GaP(100)/Cu<sub>3</sub>VSe<sub>4</sub>(100), lattice match 2 was studied in ML-r2SCAN+rVV10 (remark: this method failed a lab check), where its ideal work of separation equals 1.09 J m⁻².
Within ML-r2SCAN+rVV10, Sr<sub>3</sub>SiO<sub>5</sub>(101)/SnO<sub>2</sub>(110), lattice match 2 (remark: this method failed a lab check) is found to have an ideal work of separation of 1.77 J m⁻².
Within ML-r2SCAN+rVV10, F-43m ZnS(100) on Pna21 CdP2(100) (remark: this method failed a lab check) is found to have an ideal work of separation of 0.79 J m⁻².
InSb(111)B/BaSnO<sub>3</sub>(100) was studied in ML-r2SCAN+rVV10 (remark: this method failed a lab check), where its ideal work of separation equals 1.09 J m⁻².
Within ML-r2SCAN+rVV10, CoAl(110)/SrHCl(001) (remark: this method failed a lab check) is found to have an ideal work of separation of 0.37 J m⁻².
Ca<sub>2</sub>Nb<sub>2</sub>O<sub>7</sub>(110)/TiPtGe(110) was studied in ML-r2SCAN+rVV10 (remark: this method failed a lab check), where its ideal work of separation equals 1.32 J m⁻².
Within ML-r2SCAN+rVV10, Fm-3m NaCl(110) on F-43m ScAuSn(110) (remark: this method failed a lab check) is found to have an ideal work of separation of 0.88 J m⁻².
ThIr<sub>5</sub>(10-10)/Ca<sub>2</sub>ZnN<sub>2</sub>(001) was studied in ML-r2SCAN+rVV10 (remark: this method failed a lab check), where its ideal work of separation equals 2.24 J m⁻².
Zr<sub>5</sub>Al<sub>3</sub>C(10-10)/Sr<sub>2</sub>Nb<sub>5</sub>O<sub>9</sub>(001) was studied in ML-r2SCAN+rVV10 (remark: this method failed a lab check), where its ideal work of separation equals 1.83 J m⁻².
BaF<sub>2</sub>(111)/PdAs<sub>2</sub>(111) was studied in ML-r2SCAN+rVV10 (remark: this method failed a lab check), where its ideal work of separation equals 0.51 J m⁻².
Ru<sub>2</sub>Si(001)/RbBr(110), lattice match 2 was studied in ML-r2SCAN+rVV10 (remark: this method failed a lab check), where its ideal work of separation equals 0.55 J m⁻².
V<sub>2</sub>AlC(0001)/CaHI(001) was studied in ML-r2SCAN+rVV10 (remark: this method failed a lab check), where its ideal work of separation equals 0.73 J m⁻².
Within ML-r2SCAN+rVV10, P-3m1 AgScSe2(0001) on Fd-3m Ge(100), fit 2 (remark: this method failed a lab check) is found to have an ideal work of separation of 1.14 J m⁻².
Within ML-r2SCAN+rVV10, BaO(100)/CuAl<sub>2</sub>(101) (remark: this method failed a lab check) is found to have an ideal work of separation of 1.23 J m⁻².
P21/m TaSe3(001) on Fm-3m MgO(100) was studied in ML-r2SCAN+rVV10 (remark: this method failed a lab check), where its ideal work of separation equals 0.36 J m⁻².
Within ML-r2SCAN+rVV10, ThTe(110)/NiGe(101) (remark: this method failed a lab check) is found to have an ideal work of separation of 2.33 J m⁻².
Mo(110)/CdTe(111)B was studied in ML-r2SCAN+rVV10 (remark: this method failed a lab check), where its ideal work of separation equals 2.24 J m⁻².
Within ML-r2SCAN+rVV10, I4/mmm MoSi2(110) on Ia-3 AgSbF6(110) (remark: this method failed a lab check) is found to have an ideal work of separation of 1.30 J m⁻².
BeSe(110)/SiO<sub>2</sub>(100) [P4<sub>1</sub>2<sub>1</sub>2] was studied in ML-r2SCAN+rVV10 (remark: this method failed a lab check), where its ideal work of separation equals 1.84 J m⁻².
Within ML-r2SCAN+rVV10, Ni<sub>3</sub>P(110)/WSe<sub>2</sub>(0001) (remark: this method failed a lab check) is found to have an ideal work of separation of 0.72 J m⁻².
P-62m CaP(10-10) on F-43m GaAs(110) was studied in ML-r2SCAN+rVV10 (remark: this method failed a lab check), where its ideal work of separation equals 1.18 J m⁻².
BeF<sub>2</sub>(10-10)/AuSn(0001) was studied in ML-r2SCAN+rVV10 (remark: this method failed a lab check), where its ideal work of separation equals 0.59 J m⁻².
Within ML-r2SCAN+rVV10, SiGe(110)/ZrAl<sub>3</sub>(001) (remark: this method failed a lab check) is found to have an ideal work of separation of 2.46 J m⁻².
Pm-3m TbMg(100) on Fm-3m LiBr(100) was studied in ML-r2SCAN+rVV10 (remark: this method failed a lab check), where its ideal work of separation equals 0.52 J m⁻².
Within ML-r2SCAN+rVV10, Sr(0001)/WSe<sub>2</sub>(0001) (remark: this method failed a lab check) is found to have an ideal work of separation of 0.87 J m⁻².
Au(111)/Ti<sub>2</sub>N(110) was studied in ML-r2SCAN+rVV10 (remark: this method failed a lab check), where its ideal work of separation equals 4.17 J m⁻².
V<sub>3</sub>Si(100)/SrS(100), lattice match 2 was studied in ML-r2SCAN+rVV10 (remark: this method failed a lab check), where its ideal work of separation equals 1.21 J m⁻².
Sn(101)/Lu<sub>2</sub>O<sub>3</sub>(100), lattice match 2 was studied in ML-r2SCAN+rVV10 (remark: this method failed a lab check), where its ideal work of separation equals 1.23 J m⁻².
Ti<sub>2</sub>O(0001)/α-W(100) was studied in ML-r2SCAN+rVV10 (remark: this method failed a lab check), where its ideal work of separation equals 5.40 J m⁻².
Within ML-r2SCAN+rVV10, LaSn<sub>3</sub>(110)/ZnIn<sub>2</sub>Se<sub>4</sub>(100) (remark: this method failed a lab check) is found to have an ideal work of separation of 1.05 J m⁻².
LaP(100)/NiSi<sub>2</sub>(111) was studied in ML-r2SCAN+rVV10 (remark: this method failed a lab check), where its ideal work of separation equals 1.34 J m⁻².
Within ML-r2SCAN+rVV10, Cu<sub>2</sub>SiS<sub>3</sub>(010)/MgS(100) (remark: this method failed a lab check) is found to have an ideal work of separation of 0.62 J m⁻².